Predictions of a model fitted to DFT for possibly hypothetical materials (not calculations):

We ran ML-r2SCAN+rVV10 with HSE06 band edges on Cc Cu2SiSe3(010) deposited on P-3m1 CaMg2Sb2(0001), coincidence cell 2 and found that its valence offset (film less substrate) is -0.48 eV.

When Cmce BaSiN2(010) deposited on I41/amd SrCu2O2(100) is calculated with ML-r2SCAN+rVV10 with HSE06 band edges, the valence offset (film less substrate) is 0.63 eV.